{"compound": "LiCuSi", "space_group": "No. 62", "system": "(001) surface", "method": "ML-r2SCAN meta-GGA", "specific surface energy [J m-2]": 0.83}
{"compound": "La2Co2Ni", "space_group": "C2/m", "system": "(100) surface", "method": "ML-r2SCAN meta-GGA", "specific surface energy [J m-2]": 0.78}
{"compound": "Ra₁₂Hf₆Zr₅TiO₃₆", "space_group": "No. 164", "method": "ML-r2SCAN meta-GGA", "remark": "without LO-TO splitting", "ω_max(Γ) [cm⁻¹]": 801}
{"compound": "Y0.5Bi0.5ScN3/YInO3 on NaNbO3(001)", "method": "an ML model of a dielectric-dependent hybrid+SOC", "remark": "this method failed a lab check", "valence band step from YInO₃ to Y₀.₅Bi₀.₅ScN₃ [eV]": 0.63}
{"compound": "BaSn2O3", "space_group": "C2/c", "system": "B on Sn's site", "method": "ML-HSE06 hybrid DFT", "remark": "further charges may be stable", "ε(0/−1) − E_v [eV]": 1.37}
{"compound": "In₀.₇₅Al₀.₂₅As–In₀.₀₆₂₅Al₀.₇₅Ga₀.₁₈₇₅As₀.₈₁₂₅P₀.₁₈₇₅ heterointerface, pseudomorphic on Cd₀.₆₂₅Mg₀.₃₇₅S(110)", "method": "ML-HSE06+SOC", "remark": "this method failed a lab check", "valence band step from In₀.₀₆₂₅Al₀.₇₅Ga₀.₁₈₇₅As₀.₈₁₂₅P₀.₁₈₇₅ to In₀.₇₅Al₀.₂₅As [eV]": 0.41}
{"compound": "NaCeP2O7", "space_group": "Pnma", "method": "ML-r²SCAN+U", "formation enthalpy [eV/atom]": -2.99}
{"compound": "In₂O₃ (indium sesquioxide)", "space_group": "No. 167", "system": "oxygen-site selenium, at the allowed chemical potentials that minimize its formation energy", "method": "ML-r²SCAN with HSE06 band edges", "remark": "further charges may be stable", "defect formation energy E^f for a mid-gap Fermi level [eV]": 1.62}
{"compound": "PtSn–ZnO(0001) interface", "method": "ML-r2SCAN meta-GGA", "specific interfacial energy [J m-2]": 1.30}
{"compound": "ErSb on Si(110), with segregated H", "method": "ML-r²SCAN with HSE06 band edges", "remark": "this method failed a lab check; 4f levels left out", "n-SBH [eV]": 0.54}
{"compound": "LiCa2AuN2", "space_group": "P42/mnm", "system": "(103) surface, from the bulk band edges", "method": "ML-HSE06 hybrid DFT", "VBM depth below vacuum [eV]": 3.59}
{"compound": "Mg₃Zn₁₆Rh₉Au₇", "space_group": "No. 47", "system": "(012) surface", "method": "an ML model of the study of adsorption in HSE06 (starting from r²SCAN+rVV10's structures)", "S adsorption energy (HSE06) [eV]": -1.55}
{"compound": "La₈PdTa₆MoO₃₂", "space_group": "No. 1", "system": "(011) surface, from the bulk band edges", "method": "ML-r2SCAN meta-GGA", "VBM depth below vacuum [eV]": 6.27}
{"compound": "Ir(001) on an Y₂O₃(110) (bixbyite structure) substrate", "method": "ML-r²SCAN+rVV10 with HSE06 band edges", "n-SBH [eV]": 2.71}
{"compound": "amorphous (Ga₂O₃)₀.₇₂₄(TiO₂)₀.₁₇₂(MgO)₀.₁₀₃", "method": "an ML model of a learned potential", "density ρ [g/cm³]": 4.24}
{"compound": "SrCaCdP2", "space_group": "Cmc21", "method": "ML-r²SCAN and r²SCAN+rVV10", "total (electronic + ionic) dielectric constant": 16.2}